Machine-learning estimates:

formula, symmetry, case, method, remark, result
In12O15N2, "R32, rhombohedral", -, "ML-r2SCAN, quasi-harmonic to first order", -, mean linear thermal expansion at 300 K by r2SCAN 6.3 10⁻⁶/K
Si/SiGe (Ge fraction 0.53125) heterojunction on Si0.5625Ge0.4375(110), -, -, ML-HSE06 + spin-orbit coupling, this method failed a lab check, hole barrier from the first layer into the second -0.35 eV
W3S7, "C2, monoclinic", -, ML-r2SCAN+rVV10, -, hole mass 1.19 m_e
In0.1875Ga0.8125As0.0625P0.9375/Hg0.0625Mg0.9375S on In0.125Al0.25Ga0.625As(110), -, -, ML-HSE06 + spin-orbit coupling, this method failed a lab check, electron barrier from the first layer into the second 0.11 eV
Ba3InCl3F6, P63/m, "(10-10) surface, from the bulk band edges", ML-DFT-HSE06, -, ionization energy 7.66 eV
AcMgAgP2, "P3m1, trigonal", -, ML-r2SCAN+D4, -, bulk modulus 72 GPa
Mg2AlGe2P5, I-4, -, ML-r2SCAN and r2SCAN+rVV10, -, static dielectric constant 10.3
ML GeS on a Nb2CS2 electrode, -, -, ML-r2SCAN+rVV10, -, unrelaxed work of separation 0.35 J/m²
LiB2N2H11, "P21/c, monoclinic", -, ML-r2SCAN+rVV10, -, formation energy -0.34 eV per atom
Cs2Zn(CO3)2, "R-3, rhombohedral", "neutral V_O, O-rich regime", ML-DFT-HSE06, -, formation energy 4.22 eV
Fm-3m SrTe(100) on F-43m AlP(110), -, -, ML-r2SCAN+rVV10 with HSE06 band edges, -, valence offset (film less substrate) 0.65 eV
Sr8PtSi2O14, "C2, monoclinic", Sr_Pt, ML-DFT-HSE06, further charges may be stable, transition level above valence band (0/-1) 0.71 eV